# Values estimated by a neural network for materials that may not exist (not calculations)

At the ML-r2SCAN level, Ca$_{2}$Rh$_{6}$As$_{5}$ in I4/mmm, tetragonal shows an interband ε2 (5 eV) of 6.92.